Estimates, from a fitted model

For each compound: ML-estimated lattice constant a [Å]; ML-estimated ΔH_f [eV/atom]; ML-estimated room-temperature thermal conductivity [W/(m K)]; ML-estimated highest zone-center phonon frequency [meV]; ML-estimated Young's modulus [GPa]
Ag1 Al1 Ba2 Ge2 [P4/nmm] 4.982, -0.56, 1.1, 36.4, 66
Sb1 Zn2 Zr1 [Fm-3m] 4.624, -0.51, 24, 26.7, 133
Nd0.66La1.34Hf2O7 [Fd-3m] 11.00, -3.87, 1.7, 94.6, 227
CaTa3.16Nb0.84O11 [P6322] 6.102, -3.17, 2.6, 114, 156
Bi2 O6 Os1 [P-62m] 7.75, -1.22, 2.4, 94.7, 123
Ag2 Eu1 Ga2 [I4/mmm] 4.452, -0.36, 25, 24.5, 63
BaNi2As1.8P0.2 [I4/mmm] 4.139, -0.73, 14, 33.4, 79
Hf1 Se1 Te1 [P-3m1] 3.855, -1.21, 3.0, 26.5, 54
As3 Li2 Mg2 N1 O9 [P213] 8.59, -1.94, 2.4, 126, 96
Si1 Te4 Tl2 Zn1 [I-42m] 8.46, -0.34, 0.51, 43.4, 29.1
Gd2Sn [P63/mmc] 5.450, -0.75, 3.5, 18.7, 80
Ag2 Ni1 Se4 Sn1 [I-42m] 6.129, -0.27, 0.60, 30.7, 37.5
Co1 Lu1 Sb1 [F-43m] 6.37, -0.70, 3.7, 27.1, 139
LuSr2Al3O8 [Pn-3m] 8.96, -3.50, 2.4, 112, 134
MgZnBr6 [R-3] 6.66, -1.14, 0.77, 35.5, 24.2
Na3I0.99Cl0.01O [Pm-3m] 4.755, -1.48, 1.6, 43.0, 46.5
Be1 S3 Zn2 [P63mc] 3.878, -1.10, 6.8, 71.2, 104
C2 O1 Zr4 [Fd-3m] 7.96, -1.53, 15, 74.8, 261
S0.1Ta0.9 [Im-3m] 9.96, -0.24, 7.9, 45.0, 221
Ca1 Hg2 K2 O4 [P4/nbm] 6.57, -1.50, 1.4, 81.8, 52
SiO2.056K0.0627H0.0493 [P42/mnm] 6.66, -3.05, 8, 164, 161
Na0.99Fe0.14Ni0.86O2 [R-3m] 3.359, -1.49, 4.9, 72.3, 147
Ba2 Mn2 Ni1 O2 Se2 [I4/mmm] 4.152, -1.81, 1.7, 51.3, 88
Mn5Si0.49P0.51B2 [I4/mcm] 5.779, -0.42, 9, 80.8, 278